Learned estimates of DFT results for materials that may not exist (not first-principles results):

ML-r2SCAN+rVV10 run on tetragonal Sn(110) on a hexagonal AuSn(0001) substrate (remark: this method failed a lab check) finished: interfacial work of separation = 1.67 J/m2
ML-r²SCAN run on ZrScC (R3, rhombohedral), (022̄1)-oriented surface finished: γ_surf = 1.75 J/m2
ML-r2SCAN with HSE06 band edges run on PdSi on AlGaN2(000-1) (remark: this method failed a lab check) finished: electron Schottky barrier = 1.86 eV
ML-r²SCAN run on TiNi₃ in contact with Si(110) finished: interface energy E_int = 0.33 J/m2
ML-HSE run on amorphous As84Sr16 oxide (remark: a learned potential made the glass) finished: estimated electronic band gap taking tail states into account = 4.28 eV
ML-r²SCAN run on crystalline MoIr on an amorphous Al₂O₃ substrate (remark: a learned potential made the glass) finished: work of adhesion Wad for rigid separation = 2.34 J/m2
ML-r2SCAN with HSE06 band edges run on BaC₂O₂N₂ (R3̄c, rhombohedral), vacant barium site (VBa) (remark: further charges may be stable) finished: E(0/-) - E_VBM = 1.14 eV
ML-r2SCAN+rVV10 run on NpTe3SeI4 (Ibam) finished: electron effective mass m* = 5.3 m₀
ML-HSEsol run on Be₃SiGe₂As₆ (I4̄2d, tetragonal) finished: high-frequency dielectric constant = 10.2
ML-r2SCAN+rVV10 run on Ba₃AlSb₃ (Cmce, orthorhombic), (001)-oriented surface, from the bulk band edges finished: ionization potential = 3.32 eV
ML-r²SCAN run on MnCo₄Pd₅Pt₆Pb (C2, monoclinic) finished: ωp = 3.65 eV
ML-r²SCAN run on Ca₂Ti₇O₁₆ (R3̄, rhombohedral) (remark: without LO-TO splitting) finished: highest phonon wavenumber at q = 0 (without LO–TO splitting) = 803 cm-1
ML-r²SCAN run on Ca₂GaTaN₄ (I4̄2m, tetragonal) finished: formation enthalpy = -1.09 eV per atom
ML-r²SCAN run on Sc₂SnO₅ (Pnma, orthorhombic) finished: high-frequency dielectric constant = 4.71
ML-r²SCAN run on RbBaCaH₃S (P4/nmm, tetragonal) (remark: without LO-TO splitting) finished: highest phonon wavenumber at q = 0 (without LO–TO splitting) = 1023 cm-1
ML-r2SCAN+rVV10 run on melt-quenched amorphous Ge–Si–S (11 at.% Ge, 76 at.% Si and 13 at.% S) (remark: a learned potential made the glass) finished: material density = 3.20 g/cm³
ML-r²SCAN run on Ca₂AcBGe₂N (Cmcm, orthorhombic), (021)-oriented surface finished: γ_surf = 0.86 J/m2
ML-HSE run on Ba(HS2)(SH) (P21) finished: estimated E_gap = 3.44 eV
ML-r2SCAN+rVV10 run on KBa₂NpS₅ (Cm, monoclinic) finished: electron effective mass m* = 6.8 m₀
ML-r²SCAN run on Hf₂Ta₂V₃P (P4/mmm, tetragonal) finished: formation enthalpy = -0.32 eV per atom
ML-r2SCAN+rVV10 run on hexagonal Hf₅Al₃N(0001) on a hexagonal BeO(0001)A substrate (remark: this method failed a lab check) finished: interfacial work of separation = 2.39 J/m2
ML-r²SCAN run on FeSn₂ (P6₂22, hexagonal), (112̄1)-oriented surface finished: work function φ = 4.25 eV
ML-PBEsol + SOC run on CaY₃Rh₈ (R3m, rhombohedral) finished: ρ(300 K) = 35.3 μΩ cm
ML-r²SCAN run on ScTaCo₂ (P4/mmm, tetragonal) finished: elastic shear modulus = 81 GPa
ML-r²SCAN run on a-Fe–Co–P (39 at.% Fe, 37 at.% Co and 24 at.% P) (remark: a learned potential made the glass) finished: material density = 7.48 g/cm³
ML-r2SCAN+rVV10 run on orthorhombic Y₄C₅(010) on a cubic TaN(100) substrate (remark: this method failed a lab check) finished: interfacial work of separation = 2.36 J/m2
ML-r2SCAN+rVV10 with HSE06 band edges run on ZnInAsTe (R3m, rhombohedral), vacant zinc site (VZn) (remark: further charges may be stable) finished: E(0/-) - E_VBM = 0.10 eV
ML-GGA-PBEsol run on SrMg₄Ir (Pmma, orthorhombic) finished: formation enthalpy = -0.20 eV per atom
ML-r²SCAN run on Dy₂O₃ (C2/m, monoclinic), neutral vacant dysprosium site (VDy), μ_Dy at the Dy-rich limit finished: formation energy = 13.54 eV
ML-r2SCAN+rVV10 run on YTe (P6₃/mmc, hexagonal), (101̄2)-oriented surface finished: work function φ = 3.01 eV
ML-r2SCAN+rVV10 run on BaSiSe₃ (Pnma, orthorhombic), (100)-oriented surface finished: γ_surf = 0.42 J/m2
ML-r²SCAN run on BiIn2O5 (P1), (011) surface finished: ionization potential = 5.85 eV